Estimates for ideal, clean interfaces

Calculations on Cmce Ba2PdF6(100) on P42/mnm FeGa3(001) with ML-predicted r2SCAN+rVV10 yield a work of separation of 0.94 J/m².

Calculations on hexagonal zinc(0001) deposited on hexagonal dysprosium(0001) with ML-predicted r2SCAN+rVV10 yield a work of separation of 2.16 J/m².

With ML-predicted r2SCAN+rVV10, we obtain for Pm-3m ScRh3(100) on P4/mbm V3B2(201) a work of separation of 5.59 J/m².

With ML-predicted r2SCAN+rVV10, we obtain for rutile iridium oxide (110) deposited on tetragonal praseodymium oxyiodide (001) (remark: this method failed a lab check: work of separation) a work of separation of 0.48 J/m².